Surrogate-model predictions

surrogate r2SCAN gives S substituting Te and migrating via a Te vacancy carrying total charge +2 in zinc-blende CdTe a migration barrier of 1.15 eV.

ML-HSE06 gives the Cu-on-Si substitution immediately neighbouring a single B atom replacing Si in sinoite (Si2N2O) a pair binding energy (B_Si(-1) + Cu_Si(-1) → B_Si–Cu_Si(-2)) of 0.04 eV.